Estimated by a model fitted to DFT

monoclinic Pt$_{6}$Si$_{5}$(001) on a face-centered cubic Pb(100) substrate
functional: ML-predicted r2SCAN+rVV10
ideal work of separation: 1.83 J/m^2

P63/mmc MnAs(10-10) on P6/mmm YB2(10-11)
functional: ML-predicted r2SCAN+rVV10
ideal work of separation: 1.96 J/m^2

Pnma SrCaSn(100) on I41/amd TiO2(101)
functional: ML-predicted r2SCAN+rVV10
ideal work of separation: 1.28 J/m^2

P4/mbm Mo3B2(110) on R-3m KHoS2(10-14)
functional: ML-predicted r2SCAN+rVV10
remark: this method failed a lab check: work of separation
ideal work of separation: 1.76 J/m^2